Machine-learning estimates, not calculations

We ran ML-estimated HSE on a complex of interstitial iron and a silicon dopant on an indium site (Fe$_{\mathrm{i}}$–Si$_{\mathrm{In}}$) in cubic In$_2$O$_3$ and found that its binding energy E$_b$ for neutral pair from neutral constituents (energy cost of separating the pair) is 0.54 eV.
We ran surrogate HSE on I on N's site next to S on N's site in h-BN (P63/mmc) and found that its binding energy E$_b$ for I$_{\mathrm{N}}^{0}$ + S$_{\mathrm{N}}^{-1}$ → (I$_{\mathrm{N}}$–S$_{\mathrm{N}}$)$^{-1}$ (energy cost of separating the pair) is 0.63 eV.
We ran ML-estimated HSE on a complex of a zirconium dopant on a gallium site and an arsenic dopant on a gallium site (Zr$_{\mathrm{Ga}}$–As$_{\mathrm{Ga}}$) in Ga1 N1 and found that its binding energy E$_b$ for As$_{\mathrm{Ga}}^{+2}$ + Zr$_{\mathrm{Ga}}^{+1}$ → (As$_{\mathrm{Ga}}$–Zr$_{\mathrm{Ga}}$)$^{+3}$ (energy cost of separating the pair) is -0.79 eV.
When interstitial Cu next to interstitial Mn in diamond cubic Si (Fd-3m) is calculated with ML-estimated HSE, the binding energy E$_b$ for neutral pair from neutral constituents (energy cost of separating the pair) is 0.87 eV.
We ran surrogate HSE on Ca on Zn's site next to Cu on Zn's site in wurtzite ZnO (P63mc) and found that its binding energy E$_b$ for Ca$_{\mathrm{Zn}}^{0}$ + Cu$_{\mathrm{Zn}}^{0}$ → (Ca$_{\mathrm{Zn}}$–Cu$_{\mathrm{Zn}}$)$^{0}$ (energy cost of separating the pair) is 0.08 eV.
We ran surrogate HSE on a complex of an yttrium dopant on a hafnium site and a tellurium dopant on an oxygen site (Y$_{\mathrm{Hf}}$–Te$_{\mathrm{O}}$) in polar orthorhombic HfO$_2$ (Pca2$_1$) and found that its binding energy E$_b$ for Te$_{\mathrm{O}}^{0}$ + Y$_{\mathrm{Hf}}^{-1}$ → (Te$_{\mathrm{O}}$–Y$_{\mathrm{Hf}}$)$^{-1}$ (energy cost of separating the pair) is 0.22 eV.
We ran ML-HSE on Fe on Si's site next to interstitial Na in α-quartz SiO2 (P3221) and found that its binding energy E$_b$ for Fe$_{\mathrm{Si}}^{-1}$ + Na$_{\mathrm{i}}^{-1}$ → (Fe$_{\mathrm{Si}}$–Na$_{\mathrm{i}}$)$^{-2}$ (energy cost of separating the pair) is 0.2 eV.
We ran ML-estimated HSE on a complex of a niobium dopant on a silicon site and a hafnium dopant on a silicon site (Nb$_{\mathrm{Si}}$–Hf$_{\mathrm{Si}}$) in β-Si$_3$N$_4$ and found that its binding energy E$_b$ for Hf$_{\mathrm{Si}}^{0}$ + Nb$_{\mathrm{Si}}^{0}$ → (Hf$_{\mathrm{Si}}$–Nb$_{\mathrm{Si}}$)$^{0}$ (energy cost of separating the pair) is 0.4 eV.
When a complex of a sulfur dopant on a silicon site and a nitrogen dopant on a silicon site (S$_{\mathrm{Si}}$–N$_{\mathrm{Si}}$) in 4H-SiC is calculated with estimated HSE, the binding energy E$_b$ for N$_{\mathrm{Si}}^{0}$ + S$_{\mathrm{Si}}^{+1}$ → (N$_{\mathrm{Si}}$–S$_{\mathrm{Si}}$)$^{+1}$ (energy cost of separating the pair) is 1.61 eV.
We ran ML-estimated HSE on a complex of interstitial nickel and platinum at a substitutional site (Ni$_{\mathrm{i}}$–Pt$_{\mathrm{Ge}}$) in Ge and found that its binding energy E$_b$ for E$_F$ at the VBM (energy cost of separating the pair) is 0.41 eV.
When a complex of interstitial lithium and a gallium dopant on an oxygen site (Li$_{\mathrm{i}}$–Ga$_{\mathrm{O}}$) in quartz-type GeO$_2$ is calculated with ML-estimated HSE, the binding energy E$_b$ for neutral pair from neutral constituents (energy cost of separating the pair) is 3.3 eV.
We ran estimated HSE on As on Al's site next to interstitial Cu in α-Al2O3 (R-3c) and found that its binding energy E$_b$ for As$_{\mathrm{Al}}^{+2}$ + Cu$_{\mathrm{i}}^{+1}$ → (As$_{\mathrm{Al}}$–Cu$_{\mathrm{i}}$)$^{+3}$ (energy cost of separating the pair) is -0.56 eV.
When a complex of interstitial copper and an iodine dopant on a tellurium site (Cu$_{\mathrm{i}}$–I$_{\mathrm{Te}}$) in Cd1 Te1 is calculated with ML-HSE, the binding energy E$_b$ for I$_{\mathrm{Te}}^{+1}$ + Cu$_{\mathrm{i}}^{+1}$ → (I$_{\mathrm{Te}}$–Cu$_{\mathrm{i}}$)$^{+2}$ (energy cost of separating the pair) is -0.27 eV.
We ran ML-HSE on a complex of a chlorine dopant on a phosphorus site and an aluminum dopant on a gallium site (Cl$_{\mathrm{P}}$–Al$_{\mathrm{Ga}}$) in Ga1 P1 and found that its binding energy E$_b$ for Al$_{\mathrm{Ga}}^{0}$ + Cl$_{\mathrm{P}}^{+2}$ → (Al$_{\mathrm{Ga}}$–Cl$_{\mathrm{P}}$)$^{+2}$ (energy cost of separating the pair) is 0.15 eV.
When a complex of a carbon dopant on an oxygen site and an arsenic dopant on a zirconium site (C$_{\mathrm{O}}$–As$_{\mathrm{Zr}}$) in ordered Hf$_{0.5}$Zr$_{0.5}$O$_2$ (Pc) (long-range-ordered alloy) is calculated with ML-HSE, the binding energy E$_b$ for As$_{\mathrm{Zr}}^{+1}$ + C$_{\mathrm{O}}^{+2}$ → (As$_{\mathrm{Zr}}$–C$_{\mathrm{O}}$)$^{+3}$ (energy cost of separating the pair) is 2.5 eV.
We ran ML-HSE on a complex of a sulfur dopant on an oxygen site and an arsenic dopant on a gallium site (S$_{\mathrm{O}}$–As$_{\mathrm{Ga}}$) in β-Ga$_2$O$_3$ and found that its binding energy E$_b$ for neutral pair from neutral constituents (energy cost of separating the pair) is 0.28 eV.